A fitted model's guesses for known or invented materials (not simulated directly).

ML-r2SCAN+rVV10 run on cubic cadmium telluride (110) on a t-ZrO2(101) substrate (remark: this method failed a lab check) finished: work of separation = 0.4 J/m²
ML-r2SCAN+rVV10 run on orthorhombic Gd3GaO6(110) on an α-W(100) substrate (remark: this method failed a lab check) finished: work of separation = 2.3 J/m²
ML-r2SCAN+rVV10 run on Im-3m W(100) on I-4 Cu2ZnSnS4(100) (remark: this method failed a lab check) finished: work of separation = 3.6 J/m²
ML-r2SCAN+rVV10 run on tetragonal strontium disulfide (001) on a tetragonal silver gallium sulfide (101) substrate (remark: this method failed a lab check) finished: work of separation = 0.9 J/m²
ML-r2SCAN+rVV10 run on orthorhombic zinc silicon nitride (010) on a cubic K2Pt(110) substrate, fit 2 (remark: this method failed a lab check) finished: work of separation = 1.2 J/m²
ML-r2SCAN+rVV10 run on tetragonal thorium oxytelluride (001) on an orthorhombic nickel germanide (101) substrate (remark: this method failed a lab check) finished: work of separation = 1.0 J/m²
ML-r2SCAN+rVV10 run on P63mc CdS(10-10) on I-42d CuInS2(103) (remark: this method failed a lab check) finished: work of separation = 0.8 J/m²
ML-r2SCAN+rVV10 run on tetragonal AlInAs2(100) [zincblende (110)] on a trigonal silicon nitride (10-10) substrate (remark: this method failed a lab check) finished: work of separation = 1.9 J/m²
ML-r2SCAN+rVV10 run on tetragonal potassium azide (100) on a tetragonal copper indium diselenide (110) substrate (remark: this method failed a lab check) finished: work of separation = 0.5 J/m²
ML-r2SCAN+rVV10 run on hexagonal magnesium(0001) on a tetragonal tantalum tetratelluride (100) substrate (remark: this method failed a lab check) finished: work of separation = 0.9 J/m²
ML-r2SCAN+rVV10 run on F-43m BAs(110) on Fd-3m Si(110) (remark: this method failed a lab check) finished: work of separation = 2.3 J/m²
ML-r2SCAN+rVV10 run on B2 thorium monotelluride (111) on an orthorhombic copper diselenide (010) substrate, fit 2 (remark: this method failed a lab check) finished: work of separation = 3.7 J/m²
ML-r2SCAN+rVV10 run on tetragonal tin monoxide (001) on a tetragonal VNi3(112) substrate (remark: this method failed a lab check) finished: work of separation = 1.9 J/m²
ML-r2SCAN+rVV10 run on P63/mmc Ta3AlC2(0001) on Fddd TiGe2(010) (remark: this method failed a lab check) finished: work of separation = 3.9 J/m²
ML-r2SCAN+rVV10 run on orthorhombic lanthanum yttrium oxide (110) on a tetragonal tellurium dioxide (110) substrate (remark: this method failed a lab check) finished: work of separation = 1.5 J/m²
ML-r2SCAN+rVV10 run on face-centered cubic platinum(111) on an orthorhombic TcP3(100) substrate (remark: this method failed a lab check) finished: work of separation = 3.4 J/m²
ML-r2SCAN+rVV10 run on orthorhombic molybdenum diphosphide (111) on a trigonal silica(01-11) substrate, fit 2 (remark: this method failed a lab check) finished: work of separation = 1.3 J/m²
ML-r2SCAN+rVV10 run on cubic Co2MnSi(111) on a tetragonal copper gallium sulfide (101) substrate (remark: this method failed a lab check) finished: work of separation = 2.3 J/m²
ML-r2SCAN+rVV10 run on bct indium(110) on a cubic magnesium aluminate (111) substrate (remark: this method failed a lab check) finished: work of separation = 1.9 J/m²
ML-r2SCAN+rVV10 run on P63/mmc K3As(0001) on Fd-3m Mg2GeO4(110) (remark: this method failed a lab check) finished: work of separation = 1.4 J/m²
ML-r2SCAN+rVV10 run on indium monoselenide (0001) [P63/mmc] on a hexagonal molybdenum diselenide (0001) substrate (remark: this method failed a lab check) finished: work of separation = 0.3 J/m²
ML-r2SCAN+rVV10 run on P-6m2 MoP(10-10) on I4/mcm CoSn2(101) (remark: this method failed a lab check) finished: work of separation = 1.7 J/m²
ML-r2SCAN+rVV10 run on cubic strontium fluoride (111) on a trigonal calcium magnesium nitride (0001) substrate (remark: this method failed a lab check) finished: work of separation = 0.5 J/m²
ML-r2SCAN+rVV10 run on orthorhombic Na2PtO2(001) on a tetragonal AlInP2(100) [zincblende (110)] substrate (remark: this method failed a lab check) finished: work of separation = 0.5 J/m²